Throughout this document, values are a machine-learned model's estimates of what the named functional would produce, not calculations or measurements. Some random noise has been added.

The short answer is that the estimated HSE binding energy for neutral defects (> 0 is attractive) for a defect pair of Be on the Zr site and B on the Si site in tetragonal ZrSiO₄ (I4₁/amd, no. 141) is 0.6 eV.
For the binding energy (neutral pair relative to its separate neutral parts, positive if bound) for the 1NN complex of substitutional Sc on the Mo site with one Cl atom in place of a host S atom in monolayer MoS₂, the estimated HSE value is 2.4 eV.
Property: pairing energy (positive if bound) for neutral defects; system: the Nb_Ga–Te_N center in GaN; estimated HSE value: 0.04 eV.
We consider the C-Sr pair (C_i–Sr_Si) in alpha-quartz O2Si (P3221, No. 154), for which the estimated HSE pair binding energy (positive = bound) for neutral pair from neutral constituents is about 4.9 eV.
In the estimated HSE description of the Si_S-H_S associate in zincblende zinc sulfide, the pairing energy (neutral pair from neutral constituents, energy cost of separating the pair) is 1.4 eV.
We report the estimated HSE neutral-pair binding energy for the nearest-neighbour pair of the Au adatom and one vanadium atom in place of a host Te atom in monolayer MoTe₂ as 2.2 eV.
Note on a defect pair of the vanadium interstitial and the Au interstitial in cubic ZnS: binding energy (positive if they attract) (between neutral defects) with estimated HSE is 1.9 eV.
The estimated HSE pair binding energy (neutral pair from neutral constituents, positive = bound) for the S-H pair (S_i–H_i) in C-type scandia is about 2.9 eV.
In the estimated HSE description of a complex of the Zr interstitial and the Cl interstitial in cubic boron arsenide, the binding energy of the complex (isolated defects minus complex) for neutral pair from neutral constituents is 1.7 eV.
Next is a defect pair of sodium at the yttrium position and an interstitial manganese atom in cubic yttrium sesquioxide (Ia-3, no. 206), where estimated HSE puts the binding energy of the complex (neutral pair from neutral constituents, positive if bound) at 6.06 eV.
With estimated HSE, the binding energy Eb for neutral defects (energy released on pairing) for a Sb dopant on an O site paired with interstitial Ni (Sb(O)–Ni(i)) in ceria (cerium(IV) oxide) is about 2.08 eV.
If you need the pair binding energy (isolated defects minus complex) for neutral pair from neutral constituents for a Zn vacancy defect neighboring interstitial B in B4 OZn, estimated HSE gives about 6.5 eV.
According to estimated HSE, the binding energy Eb (neutral pair from neutral constituents, positive means attraction) for a vacant Zn site paired with an As atom occupying a Zn lattice site in ZnO equals about 4.0 eV.
In this work, the pairwise binding energy for a defect pair in monolayer MoSe₂ with the C_Se substitutional defect next to an added W atom on top of the layer (remark: all defects neutral) at the estimated HSE level is 1.3 eV.
